Machine-learning estimates, not calculations

formula & method & remark & result \\
\hline
Fm-3m NdSe(100) on I-4 Ni3P(110) & ML-estimated r2SCAN+rVV10 & - & work of interfacial separation 2 J m⁻² \\
Pnma Pt2Ge3(100) on I41/amd CaCrO4(110) & ML-estimated r2SCAN+rVV10 & this method failed a lab check: work of separation & work of interfacial separation 0.9 J m⁻² \\
Sr(111) on WSi-ended W5Si3(110) (W5Si3 structure) & ML-estimated r2SCAN+rVV10 & this method has passed no lab check, and failed one on pairs that react & work of separation (WoS) 2.1 J m⁻² \\
Mo$_3$Ga(100) [Pm$\bar{3}$n] grown on HfO$_2$(110) [Fm$\bar{3}$m] & ML-estimated r2SCAN+rVV10 & this method failed a lab check: work of separation & work of interfacial separation 1.8 J m⁻² \\
P21/m Pt6Si5(001) on Pmc21 AlGaN2(010) [wurtzite (10-10)] & ML-estimated r2SCAN+rVV10 & this method failed a lab check: work of separation & work of interfacial separation 2.2 J m⁻² \\
Pm-3m HfIr3(110) on R-3c LaAlO3(11-20) & ML-estimated r2SCAN+rVV10 & this method failed a lab check: work of separation & work of interfacial separation 2.3 J m⁻² \\
P42/mnm TaO2(100) on Cmc21 MoP2(010) & ML-estimated r2SCAN+rVV10 & - & work of interfacial separation 1.4 J m⁻² \\
La$_2$O$_2$Te(103) [I4/mmm] grown on GeO$_2$(110) [P4$_2$/mnm] & ML-estimated r2SCAN+rVV10 & - & work of interfacial separation 1.1 J m⁻² \\